Surrogate-model predictions

1. PrOI(001) (P4/nmm)/BP(110) (F-43m) interface: ML-predicted r²SCAN+rVV10 work of separation 0.21 J/m2
2. K(110)/LiYF4(112) stack: ML-predicted r²SCAN+rVV10 (remark: this method failed a lab check: a work of adhesion's change between two substrates) work of separation 0.41 J/m2
3. YScO3(110) (Pnma)/ZnPdF6(01-12) (R-3) interface: ML-predicted r²SCAN+rVV10 work of separation 1.53 J/m2
4. YCuS2(100) (Pnma)/Ca4P2O(110) (I4/mmm) interface: ML-predicted r²SCAN+rVV10 work of separation 0.48 J/m2
5. Sr3SnO(110) (Pm-3m)/Mo3Te4(01-12) (R-3) interface: ML-predicted r²SCAN+rVV10 work of separation 1.04 J/m2
6. PtSi(100) (Pnma)/AlAs(100) (F-43m) interface: ML-predicted r²SCAN+rVV10 (remark: this method failed a lab check: work of separation) work of separation 2.07 J/m2
7. Nb3Te(111) (Pm-3n)/YI3(0001) (R-3) interface: ML-predicted r²SCAN+rVV10 (remark: this method failed a lab check: work of separation) work of separation 0.78 J/m2
8. Pd(001)/TiB(210) stack: ML-predicted r²SCAN+rVV10 (remark: this method has passed no lab check, and failed one on pairs that react) work of separation 4.49 J/m2
9. Bi(01-12) (R-3m)/HfSe2(0001) (P-3m1) interface: ML-predicted r²SCAN+rVV10 (remark: this method failed a lab check: work of separation) work of separation 0.3 J/m2
10. I-43d Y2C3(100) on Fm-3m MnSe(100): ML-predicted r²SCAN+rVV10 (remark: this method failed a lab check: work of separation) work of separation 1.4 J/m2
11. SiTe2(0001) (P-3m1)/BaSe(100) (Fm-3m) interface: ML-predicted r²SCAN+rVV10 (remark: this method failed a lab check: work of separation) work of separation 0.44 J/m2
12. NbRh3(110) (Pm-3m)/PrAlO3(10-14) (R-3c) interface: ML-predicted r²SCAN+rVV10 (remark: this method failed a lab check: work of separation) work of separation 2.05 J/m2